Estimated by a model fitted to DFT

beta-Si3N4 (space group P63/m), In on Si's site next to La on Si's site
functional: ML-predicted HSE06
binding energy (isolated defects minus complex) for In_Si^{-} + La_Si^{-} ⇌ (In_Si-La_Si)^{2-}: -0.61 eV

indium(III) phosphide, gallium–sulfur defect pair (Ga_P–S_P)
functional: ML-HSE06
binding energy (isolated defects minus complex) for Ga_P^{2-} + S_P^{+} ⇌ (Ga_P-S_P)^{-}: 0.55 eV

molybdenite (molybdenum disulphide) (space group P63/mmc), magnesium–copper defect pair (Mg_Mo–Cu_i)
functional: ML-predicted HSE06
binding energy (isolated defects minus complex) for Mg_Mo^{2-} + Cu_i^{+} ⇌ (Mg_Mo-Cu_i)^{-}: 1.28 eV

cubic diamond (carbon), germanium–oxygen defect pair (Ge_C–O_i)
functional: estimated HSE06
binding energy (isolated defects minus complex) for Ge_C^{0} + O_i^{0} + h⁺ ⇌ (Ge_C-O_i)^{+}: 0.27 eV